1. Ag2VNb (P4/mmm): ML-DFT-r2SCAN ε2^inter(0.75 eV) 54